A fitted model's guesses (not simulated directly):

Calculations on LaZn(111)/strontium titanate (100) with ML-r²SCAN+rVV10 with HSE06 band edges (remark: this method failed a lab check) yield a Schottky barrier Φ_n of 0.1 eV. Calculations on niobium monoboride (001)/chromium sulfide bromide (001) with ML-r²SCAN+rVV10 with HSE06 band edges (remark: this method failed a lab check) yield a Schottky barrier Φ_n of 0.3 eV. With ML-r²SCAN+rVV10 with HSE06 band edges, we obtain for Sc₅Ge₃(0001)/strontium hafnate (010) (remark: this method failed a lab check) a Schottky barrier Φ_n of 1.1 eV. With ML-r²SCAN+rVV10 with HSE06 band edges, we obtain for CuAl(001)/SrMg₂Bi₂(0001) (remark: this method failed a lab check) a Schottky barrier Φ_n of 0.6 eV. Calculations on P63/mmc Ti2InN(0001) on Fm-3m NaBr(100) with ML-r²SCAN+rVV10 with HSE06 band edges (remark: this method failed a lab check) yield a Schottky barrier Φ_n of 0.5 eV. Calculations on P63/mmc Ti2AlN(0001) on I41/amd Mg2NF(001) with ML-r²SCAN+rVV10 with HSE06 band edges (remark: this method failed a lab check) yield a Schottky barrier Φ_n of 1.0 eV. Calculations on Pm-3m NdHg(100) on Pnma LaAsTe(001) with ML-r²SCAN+rVV10 with HSE06 band edges (remark: this method failed a lab check; 4f levels left out) yield a Schottky barrier Φ_n of -0.2 eV. Calculations on Fm-3m Al(100) on Cmc21 Ge2ON2(100) with ML-r²SCAN+rVV10 with HSE06 band edges (remark: this method failed a lab check) yield a Schottky barrier Φ_n of 1.3 eV. Calculations on Co₂FeAl(110)/lithium nitride (101̄0) with ML-r²SCAN+rVV10 with HSE06 band edges (remark: this method failed a lab check) yield a Schottky barrier Φ_n of 0.8 eV. Calculations on neodymium hexaboride (111)/magnesium oxide (100) with ML-r²SCAN+rVV10 with HSE06 band edges (remark: this method failed a lab check; 4f levels left out) yield a Schottky barrier Φ_n of 3.0 eV. Calculations on hexagonal niobium nitride (101̄0)/YNiSb(110) with ML-r²SCAN+rVV10 with HSE06 band edges (remark: this method failed a lab check) yield a Schottky barrier Φ_n of 0.1 eV. Calculations on tin(110)/AgCd₂GaS₄(100) with ML-r²SCAN+rVV10 with HSE06 band edges (remark: this method failed a lab check) yield a Schottky barrier Φ_n of 0.7 eV.